Surrogate-model predictions

Compound	Case	Functional	Binding energy associated with O_Hf(-2) + Li_i(+1) → O_Hf–Li_i(-1) [eV]
monoclinic HfO2	complex of O on the Hf site and interstitial Li	ML-HSE06	1.93